Provenance: each value below was estimated by a machine-learned model emulating the named method, and none was calculated or measured. Some random noise has been added.

The surrogate r2SCAN value of the segregation energy per atom (most stable interface position minus a position inside the semiconductor) for one Li atom in an interstitial position located at the Si(001)/ErAs (rock salt) boundary (remark: an idealized interface) is -1.4 eV.
When a single Se atom replacing Ge at the Ge(001) face beneath a layer of YSb (rock salt) (remark: an idealized interface) is treated with surrogate r2SCAN, the segregation energy (dopant energy at the best interface site minus that inside the semiconductor) is -2.8 eV.
For substitutional B at the Si(001) face beneath a layer of Ni3Ge (remark: an idealized interface), we find the surrogate r2SCAN segregation energy (negative when the best interface site is more stable than a site inside the semiconductor) to be about -1.1 eV.
With surrogate r2SCAN, the solute segregation energy (energy with the dopant at its preferred interface site less that with it in the semiconductor) for Se at a site normally held by Si placed at the Nb-on-Si(110) interface (remark: an idealized interface) is -2.4 eV.
Density functional theory with surrogate r2SCAN puts the segregation energy (dopant energy at the best interface site minus that inside the semiconductor) for an interstitial Cl atom at the interface between V2H and Si(001) (remark: an idealized interface) at -1.5 eV.
For a system consisting of Be substituting for Si in the interfacial region of VPt/SiGe(110) (remark: an idealized interface), the surrogate r2SCAN bulk-to-interface transfer energy (dopant energy at the best interface site minus that in the semiconductor) is -1.2 eV.
The surrogate r2SCAN value of the interfacial segregation energy (energy at the preferred interface site, taking the semiconductor interior as zero) for a single H interstitial at the interface between Hf5Ge3 and Si(111) (remark: an idealized interface) is -1.5 eV.
For the minimum segregation energy (interface minus semiconductor interior, at the most favourable site) of an interstitial B atom at the interface between VIr (relaxed from COD 2310206) and Si(111) (remark: an idealized interface), surrogate r2SCAN yields about -2.6 eV.
